ML estimates for known or invented materials.

Within an ML model of a dielectric-dependent hybrid with spin–orbit coupling, Ba0.5Ca0.5SnO3/K0.5Na0.5SbO3 on PbHf0.5Sn0.5O3(001) (remark: this method failed a lab check) is found to have a conduction band offset E<sub>c</sub>(K<sub>0.5</sub>Na<sub>0.5</sub>SbO<sub>3</sub>) − E<sub>c</sub>(Ba<sub>0.5</sub>Ca<sub>0.5</sub>SnO<sub>3</sub>) of -1.88 eV.
Within an ML model of a dielectric-dependent hybrid with spin–orbit coupling, the interface of KTa<sub>0.5</sub>Sb<sub>0.5</sub>O<sub>3</sub> with PbSn<sub>0.5</sub>Ti<sub>0.5</sub>O<sub>3</sub> grown on LaAlO<sub>3</sub>(001) (remark: this method failed a lab check) is found to have a conduction band offset E<sub>c</sub>(PbSn<sub>0.5</sub>Ti<sub>0.5</sub>O<sub>3</sub>) − E<sub>c</sub>(KTa<sub>0.5</sub>Sb<sub>0.5</sub>O<sub>3</sub>) of -0.89 eV.
Within an ML model of a dielectric-dependent hybrid with spin–orbit coupling, the interface of β-AlIn<sub>0.25</sub>Ga<sub>0.75</sub>O<sub>3</sub> with β-Al<sub>1.25</sub>In<sub>0.25</sub>Ga<sub>0.5</sub>O<sub>3</sub> grown on β-AlGaO<sub>3</sub>(010) (remark: this method failed a lab check) is found to have a conduction band offset E<sub>c</sub>(β-Al<sub>1.25</sub>In<sub>0.25</sub>Ga<sub>0.5</sub>O<sub>3</sub>) − E<sub>c</sub>(β-AlIn<sub>0.25</sub>Ga<sub>0.75</sub>O<sub>3</sub>) of 0.13 eV.
the interface of Ba<sub>0.5</sub>Sr<sub>0.5</sub>HfO<sub>3</sub> with NaSbO<sub>3</sub> grown on Ba<sub>0.5</sub>Sr<sub>0.5</sub>Sn<sub>0.25</sub>Ti<sub>0.75</sub>O<sub>3</sub>(001) was studied in an ML model of a dielectric-dependent hybrid with spin–orbit coupling (remark: this method failed a lab check), where its conduction band offset E<sub>c</sub>(NaSbO<sub>3</sub>) − E<sub>c</sub>(Ba<sub>0.5</sub>Sr<sub>0.5</sub>HfO<sub>3</sub>) equals -3.36 eV.
SrZrO3/BaZr0.75Hf0.25O3 on SrZrO3(001) was studied in an ML model of a dielectric-dependent hybrid with spin–orbit coupling (remark: this method failed a lab check), where its conduction band offset E<sub>c</sub>(BaZr<sub>0.75</sub>Hf<sub>0.25</sub>O<sub>3</sub>) − E<sub>c</sub>(SrZrO<sub>3</sub>) equals -0.48 eV.
SrZrO3/CaHfO3 on LaScO3(001) was studied in an ML model of a dielectric-dependent hybrid with spin–orbit coupling (remark: this method failed a lab check), where its conduction band offset E<sub>c</sub>(CaHfO<sub>3</sub>) − E<sub>c</sub>(SrZrO<sub>3</sub>) equals 0.80 eV.
the interface of β-Ga<sub>2</sub>O<sub>3</sub> with β-AlIn<sub>0.25</sub>Ga<sub>0.75</sub>O<sub>3</sub> grown on β-Al<sub>1.25</sub>Ga<sub>0.75</sub>O<sub>3</sub>(001) was studied in an ML model of a dielectric-dependent hybrid with spin–orbit coupling (remark: this method failed a lab check), where its conduction band offset E<sub>c</sub>(β-AlIn<sub>0.25</sub>Ga<sub>0.75</sub>O<sub>3</sub>) − E<sub>c</sub>(β-Ga<sub>2</sub>O<sub>3</sub>) equals 0.53 eV.
Within an ML model of a dielectric-dependent hybrid with spin–orbit coupling, the interface of NaSbO<sub>3</sub> with BaZrO<sub>3</sub> grown on AgTaO<sub>3</sub>(001) (remark: this method failed a lab check) is found to have a conduction band offset E<sub>c</sub>(BaZrO<sub>3</sub>) − E<sub>c</sub>(NaSbO<sub>3</sub>) of 2.61 eV.
Within an ML model of a dielectric-dependent hybrid with spin–orbit coupling, the interface of SrZrO<sub>3</sub> with YAlO<sub>3</sub> grown on SrZrO<sub>3</sub>(001) (remark: this method failed a lab check) is found to have a conduction band offset E<sub>c</sub>(YAlO<sub>3</sub>) − E<sub>c</sub>(SrZrO<sub>3</sub>) of 0.88 eV.
Within an ML model of a dielectric-dependent hybrid with spin–orbit coupling, the interface of β-Al<sub>0.75</sub>In<sub>0.25</sub>GaO<sub>3</sub> with β-Al<sub>0.5</sub>In<sub>0.5</sub>GaO<sub>3</sub> grown on β-Al<sub>0.5</sub>Ga<sub>1.5</sub>O<sub>3</sub>(−201) (remark: this method failed a lab check) is found to have a conduction band offset E<sub>c</sub>(β-Al<sub>0.5</sub>In<sub>0.5</sub>GaO<sub>3</sub>) − E<sub>c</sub>(β-Al<sub>0.75</sub>In<sub>0.25</sub>GaO<sub>3</sub>) of -0.45 eV.
Within an ML model of a dielectric-dependent hybrid with spin–orbit coupling, the interface of K<sub>0.5</sub>Na<sub>0.5</sub>Ta<sub>0.25</sub>Nb<sub>0.75</sub>O<sub>3</sub> with SrSnO<sub>3</sub> grown on LaAlO<sub>3</sub>(001) (remark: this method failed a lab check) is found to have a conduction band offset E<sub>c</sub>(SrSnO<sub>3</sub>) − E<sub>c</sub>(K<sub>0.5</sub>Na<sub>0.5</sub>Ta<sub>0.25</sub>Nb<sub>0.75</sub>O<sub>3</sub>) of 1.08 eV.
NaTa0.25Nb0.75O3/KSbO3 on SrSnO3(001) was studied in an ML model of a dielectric-dependent hybrid with spin–orbit coupling (remark: this method failed a lab check), where its conduction band offset E<sub>c</sub>(KSbO<sub>3</sub>) − E<sub>c</sub>(NaTa<sub>0.25</sub>Nb<sub>0.75</sub>O<sub>3</sub>) equals -2.12 eV.
Within an ML model of a dielectric-dependent hybrid with spin–orbit coupling, the interface of La<sub>0.5</sub>Bi<sub>0.5</sub>Sc<sub>0.25</sub>Lu<sub>0.75</sub>O<sub>3</sub> with KTaO<sub>3</sub> grown on BiScO<sub>3</sub>(001) (remark: this method failed a lab check) is found to have a conduction band offset E<sub>c</sub>(KTaO<sub>3</sub>) − E<sub>c</sub>(La<sub>0.5</sub>Bi<sub>0.5</sub>Sc<sub>0.25</sub>Lu<sub>0.75</sub>O<sub>3</sub>) of -1.18 eV.
Within an ML model of a dielectric-dependent hybrid with spin–orbit coupling, the interface of β-Al<sub>1.25</sub>Ga<sub>0.75</sub>O<sub>3</sub> with β-Al<sub>1.25</sub>In<sub>0.25</sub>Ga<sub>0.5</sub>O<sub>3</sub> grown on β-Al<sub>0.75</sub>Ga<sub>1.25</sub>O<sub>3</sub>(010) (remark: this method failed a lab check) is found to have a conduction band offset E<sub>c</sub>(β-Al<sub>1.25</sub>In<sub>0.25</sub>Ga<sub>0.5</sub>O<sub>3</sub>) − E<sub>c</sub>(β-Al<sub>1.25</sub>Ga<sub>0.75</sub>O<sub>3</sub>) of -0.63 eV.
Within an ML model of a dielectric-dependent hybrid with spin–orbit coupling, the interface of CaSnO<sub>3</sub> with SrTi<sub>0.75</sub>Ge<sub>0.25</sub>O<sub>3</sub> grown on Ba<sub>0.5</sub>Sr<sub>0.5</sub>TiO<sub>3</sub>(001) (remark: this method failed a lab check) is found to have a conduction band offset E<sub>c</sub>(SrTi<sub>0.75</sub>Ge<sub>0.25</sub>O<sub>3</sub>) − E<sub>c</sub>(CaSnO<sub>3</sub>) of -0.39 eV.
Within an ML model of a dielectric-dependent hybrid with spin–orbit coupling, the interface of β-Al<sub>0.25</sub>In<sub>0.25</sub>Ga<sub>1.5</sub>O<sub>3</sub> with β-AlGaO<sub>3</sub> grown on β-Ga<sub>2</sub>O<sub>3</sub>(−201) (remark: this method failed a lab check) is found to have a conduction band offset E<sub>c</sub>(β-AlGaO<sub>3</sub>) − E<sub>c</sub>(β-Al<sub>0.25</sub>In<sub>0.25</sub>Ga<sub>1.5</sub>O<sub>3</sub>) of 0.71 eV.
the interface of LaScO<sub>3</sub> with NaSbO<sub>3</sub> grown on KTaO<sub>3</sub>(001) was studied in an ML model of a dielectric-dependent hybrid with spin–orbit coupling (remark: this method failed a lab check), where its conduction band offset E<sub>c</sub>(NaSbO<sub>3</sub>) − E<sub>c</sub>(LaScO<sub>3</sub>) equals -3.93 eV.
the interface of β-Al<sub>1.25</sub>Ga<sub>0.75</sub>O<sub>3</sub> with β-In<sub>0.25</sub>Ga<sub>1.75</sub>O<sub>3</sub> grown on β-Al<sub>0.5</sub>In<sub>0.25</sub>Ga<sub>1.25</sub>O<sub>3</sub>(−201) was studied in an ML model of a dielectric-dependent hybrid with spin–orbit coupling (remark: this method failed a lab check), where its conduction band offset E<sub>c</sub>(β-In<sub>0.25</sub>Ga<sub>1.75</sub>O<sub>3</sub>) − E<sub>c</sub>(β-Al<sub>1.25</sub>Ga<sub>0.75</sub>O<sub>3</sub>) equals -1.04 eV.
Within an ML model of a dielectric-dependent hybrid with spin–orbit coupling, the interface of K<sub>0.5</sub>Ag<sub>0.5</sub>Nb<sub>0.5</sub>Sb<sub>0.5</sub>O<sub>3</sub> with KNbO<sub>3</sub> grown on PbTiO<sub>3</sub>(001) (remark: this method failed a lab check) is found to have a conduction band offset E<sub>c</sub>(KNbO<sub>3</sub>) − E<sub>c</sub>(K<sub>0.5</sub>Ag<sub>0.5</sub>Nb<sub>0.5</sub>Sb<sub>0.5</sub>O<sub>3</sub>) of -1.29 eV.
the interface of β-Al<sub>0.5</sub>Ga<sub>1.5</sub>O<sub>3</sub> with β-Al<sub>0.5</sub>In<sub>0.25</sub>Ga<sub>1.25</sub>O<sub>3</sub> grown on β-AlIn<sub>0.25</sub>Ga<sub>0.75</sub>O<sub>3</sub>(010) was studied in an ML model of a dielectric-dependent hybrid with spin–orbit coupling (remark: this method failed a lab check), where its conduction band offset E<sub>c</sub>(β-Al<sub>0.5</sub>In<sub>0.25</sub>Ga<sub>1.25</sub>O<sub>3</sub>) − E<sub>c</sub>(β-Al<sub>0.5</sub>Ga<sub>1.5</sub>O<sub>3</sub>) equals -0.28 eV.
Within an ML model of a dielectric-dependent hybrid with spin–orbit coupling, β-In0.5Ga1.5O3/β-Ga2O3 on β-In0.25Ga1.75O3(−201) (remark: this method failed a lab check) is found to have a conduction band offset E<sub>c</sub>(β-Ga<sub>2</sub>O<sub>3</sub>) − E<sub>c</sub>(β-In<sub>0.5</sub>Ga<sub>1.5</sub>O<sub>3</sub>) of 0.06 eV.
Within an ML model of a dielectric-dependent hybrid with spin–orbit coupling, the interface of BaSnO<sub>3</sub> with YLuO<sub>3</sub> grown on PbHfO<sub>3</sub>(001) (remark: this method failed a lab check) is found to have a conduction band offset E<sub>c</sub>(YLuO<sub>3</sub>) − E<sub>c</sub>(BaSnO<sub>3</sub>) of 3.95 eV.
Within an ML model of a dielectric-dependent hybrid with spin–orbit coupling, the interface of β-Al<sub>0.75</sub>In<sub>0.5</sub>Ga<sub>0.75</sub>O<sub>3</sub> with β-Al<sub>0.75</sub>Ga<sub>1.25</sub>O<sub>3</sub> grown on β-Al<sub>0.25</sub>In<sub>0.5</sub>Ga<sub>1.25</sub>O<sub>3</sub>(010) (remark: this method failed a lab check) is found to have a conduction band offset E<sub>c</sub>(β-Al<sub>0.75</sub>Ga<sub>1.25</sub>O<sub>3</sub>) − E<sub>c</sub>(β-Al<sub>0.75</sub>In<sub>0.5</sub>Ga<sub>0.75</sub>O<sub>3</sub>) of 0.60 eV.
the interface of SrHf<sub>0.25</sub>Ge<sub>0.75</sub>O<sub>3</sub> with La<sub>0.5</sub>Bi<sub>0.5</sub>Al<sub>0.25</sub>Sc<sub>0.75</sub>O<sub>3</sub> grown on AgNb<sub>0.75</sub>Sb<sub>0.25</sub>O<sub>3</sub>(001) was studied in an ML model of a dielectric-dependent hybrid with spin–orbit coupling (remark: this method failed a lab check), where its conduction band offset E<sub>c</sub>(La<sub>0.5</sub>Bi<sub>0.5</sub>Al<sub>0.25</sub>Sc<sub>0.75</sub>O<sub>3</sub>) − E<sub>c</sub>(SrHf<sub>0.25</sub>Ge<sub>0.75</sub>O<sub>3</sub>) equals 0.24 eV.
Within an ML model of a dielectric-dependent hybrid with spin–orbit coupling, the interface of CaZr<sub>0.75</sub>Sn<sub>0.25</sub>O<sub>3</sub> with KTa<sub>0.25</sub>Nb<sub>0.75</sub>O<sub>3</sub> grown on NdScO<sub>3</sub>(001) (remark: this method failed a lab check) is found to have a conduction band offset E<sub>c</sub>(KTa<sub>0.25</sub>Nb<sub>0.75</sub>O<sub>3</sub>) − E<sub>c</sub>(CaZr<sub>0.75</sub>Sn<sub>0.25</sub>O<sub>3</sub>) of -2.88 eV.
Within an ML model of a dielectric-dependent hybrid with spin–orbit coupling, LaYO3/YScO3 on PrScO3(001) (remark: this method failed a lab check) is found to have a conduction band offset E<sub>c</sub>(YScO<sub>3</sub>) − E<sub>c</sub>(LaYO<sub>3</sub>) of -0.44 eV.
the interface of β-Ga<sub>1.5</sub>Lu<sub>0.5</sub>O<sub>3</sub> with β-Al<sub>0.5</sub>Ga<sub>1.5</sub>O<sub>3</sub> grown on β-Al<sub>1.25</sub>In<sub>0.25</sub>Ga<sub>0.5</sub>O<sub>3</sub>(010) was studied in an ML model of a dielectric-dependent hybrid with spin–orbit coupling (remark: this method failed a lab check), where its conduction band offset E<sub>c</sub>(β-Al<sub>0.5</sub>Ga<sub>1.5</sub>O<sub>3</sub>) − E<sub>c</sub>(β-Ga<sub>1.5</sub>Lu<sub>0.5</sub>O<sub>3</sub>) equals 0.17 eV.
β-Ga2O3/β-Al1.5In0.5O3 on β-Al0.5Ga1.5O3(−201) was studied in an ML model of a dielectric-dependent hybrid with spin–orbit coupling (remark: this method failed a lab check), where its conduction band offset E<sub>c</sub>(β-Al<sub>1.5</sub>In<sub>0.5</sub>O<sub>3</sub>) − E<sub>c</sub>(β-Ga<sub>2</sub>O<sub>3</sub>) equals 0.96 eV.
Within an ML model of a dielectric-dependent hybrid with spin–orbit coupling, the interface of SrZrO<sub>3</sub> with YAl<sub>0.5</sub>Lu<sub>0.5</sub>O<sub>3</sub> grown on LaScO<sub>3</sub>(001) (remark: this method failed a lab check) is found to have a conduction band offset E<sub>c</sub>(YAl<sub>0.5</sub>Lu<sub>0.5</sub>O<sub>3</sub>) − E<sub>c</sub>(SrZrO<sub>3</sub>) of 1.40 eV.
CaSnO3/La0.5Bi0.5GaO3 on SrTiO3(001) was studied in an ML model of a dielectric-dependent hybrid with spin–orbit coupling (remark: this method failed a lab check), where its conduction band offset E<sub>c</sub>(La<sub>0.5</sub>Bi<sub>0.5</sub>GaO<sub>3</sub>) − E<sub>c</sub>(CaSnO<sub>3</sub>) equals 0.37 eV.
the interface of NaTaO<sub>3</sub> with SrSnO<sub>3</sub> grown on SmScO<sub>3</sub>(001) was studied in an ML model of a dielectric-dependent hybrid with spin–orbit coupling (remark: this method failed a lab check), where its conduction band offset E<sub>c</sub>(SrSnO<sub>3</sub>) − E<sub>c</sub>(NaTaO<sub>3</sub>) equals -0.14 eV.
Within an ML model of a dielectric-dependent hybrid with spin–orbit coupling, the interface of AgTaO<sub>3</sub> with AgNbO<sub>3</sub> grown on LaScO<sub>3</sub>(001) (remark: this method failed a lab check) is found to have a conduction band offset E<sub>c</sub>(AgNbO<sub>3</sub>) − E<sub>c</sub>(AgTaO<sub>3</sub>) of -0.74 eV.